Machine-learning estimates, not calculations

## Li(110) on top of hexagonal Co(101̄1)
ML-predicted r²SCAN+rVV10 results
separation work: 2.36 J/m^2

## Cu₂SnTe₃(101) on top of Cu₂MgSiS₄(010)
ML-predicted r²SCAN+rVV10 results
remark: this method failed a lab check: work of separation
separation work: 0.58 J/m^2